{"formula": "amorphous Si–Sb–Te (24 at.% Si, 11 at.% Sb and 65 at.% Te)", "xc": "ML-r2SCAN+rVV10", "remark": "a learned potential made the glass", "Young's modulus [GPa]": 17}
{"formula": "amorphous titanium aluminum zirconium oxide (Al/(Ti+Al+Zr) = 0.11, Zr/(Ti+Al+Zr) = 0.08)", "xc": "ML-r2SCAN+rVV10", "remark": "a learned potential made the glass", "Young's modulus [GPa]": 130}
{"formula": "amorphous Ge39Se30Te31", "xc": "ML-r2SCAN+rVV10", "remark": "a learned potential made the glass", "Young's modulus [GPa]": 22}
{"formula": "amorphous Si-Zr-O-N (cation ratio Si:Zr = 94:6, N/(N+O) = 0.31)", "xc": "ML-r2SCAN+rVV10", "remark": "a learned potential made the glass", "Young's modulus [GPa]": 118}
{"formula": "amorphous Si-Al-O-N (cation ratio Si:Al = 63:37, N/(N+O) = 0.31)", "xc": "ML-r2SCAN+rVV10", "remark": "a learned potential made the glass", "Young's modulus [GPa]": 143}
{"formula": "amorphous Nb–Co–B (49 at.% Nb, 28 at.% Co and 23 at.% B)", "xc": "ML-r2SCAN", "remark": "a learned potential made the glass; the modulus is about 15% above a fully relaxed glass's", "Young's modulus [GPa]": 177}
{"formula": "amorphous SnSiZnInOx (Sn:Si:Zn:In = 44:30:14:12)", "xc": "ML-r2SCAN+rVV10", "remark": "a learned potential made the glass", "Young's modulus [GPa]": 98}
{"formula": "amorphous Ge–As–Se (31 at.% Ge, 29 at.% As and 40 at.% Se)", "xc": "ML-r2SCAN+rVV10", "remark": "a learned potential made the glass", "Young's modulus [GPa]": 27}
{"formula": "amorphous CaSiOx (Ca:Si = 65:35)", "xc": "ML-r2SCAN+rVV10", "remark": "a learned potential made the glass", "Young's modulus [GPa]": 74}
{"formula": "amorphous Si–Te–Se (33 at.% Si, 53 at.% Te and 14 at.% Se)", "xc": "ML-r2SCAN+rVV10", "remark": "a learned potential made the glass", "Young's modulus [GPa]": 16}
{"formula": "amorphous Hf59Fe41 oxide", "xc": "ML-r2SCAN+rVV10", "remark": "a learned potential made the glass", "Young's modulus [GPa]": 128}
{"formula": "amorphous Al41Hf37Ta22 oxide", "xc": "ML-r2SCAN+rVV10", "remark": "a learned potential made the glass", "Young's modulus [GPa]": 137}